Rough figures, taken from calculations and perturbed at random

With approximate HSE06, we obtain for a defect pair of a carbon-on-oxygen substitution and an yttrium-on-hafnium substitution (CO–YHf) in HfO2 (space group Pca21, orthorhombic) a donor level (+/0) above Ev of 3.25 eV.